Machine-learning estimates, not calculations

compound	space group	system	method	remark	result
zinc-blende SZn	-	Y(Zn)–Co(i) center	ML-HSE06	-	binding energy (positive if they attract) (Fermi level at mid-gap) -0.25 eV
zinc-blende InP	-	Ga(P)–O(P) center	ML-estimated HSE06	-	binding energy (positive if they attract) (Fermi level at mid-gap) 0.55 eV
α-quartz SiO2	P3221	B on Si's site next to interstitial Fe	ML-estimated HSE06	-	binding energy (positive if they attract) (Fermi level at mid-gap) 1.79 eV
Si2Ti	Fddd, no. 70	diffusion of the Ba(Ti)-V(Ti) complex, C54	surrogate r2SCAN	-	migration barrier 3.93 eV
ferroelectric orthorhombic HfO2	-	Cd(Hf)–Cr(i) center	ML-HSE06	shallow levels aren't counted	transition level above valence band (-2/-3) 5.34 eV
4H-SiC	P63mc	Sb on Si's site next to interstitial F	estimated HSE06	-	binding energy (positive if they attract) (Sb_Si(+1) + F_i(+1) → Sb_Si–F_i(+2)) -0.45 eV
ZB AsGa	-	Sc(Ga)–V(As) center	ML-HSE06	shallow levels aren't counted	transition level above valence band (+1/-1) 0.72 eV
h-BN	P63/mmc	F on N's site next to a vacancy of N	ML-predicted HSE06	shallow levels aren't counted	transition level above valence band (+1/0) 3.39 eV
wurtzite GaN	-	F(N)–Si(N) center	estimated HSE06	-	binding energy (positive if they attract) (Fermi level at mid-gap) 1.24 eV
zinc-blende GaP	F-43m, no. 216	F(P)–Zn(Ga) center	ML-estimated HSE06	-	binding energy (positive if they attract) (Fermi level at the valence band's top) 1.29 eV
Al2O3	R-3c	Se migration by the interstitial mechanism, corundum, charge -2	surrogate HSE06	-	migration barrier 2.06 eV
beta-Ga2O3	-	I(O)–Na(i) center	ML-estimated HSE06	-	binding energy (positive if they attract) (I_O(+1) + Na_i(+1) → I_O–Na_i(+2)) -0.24 eV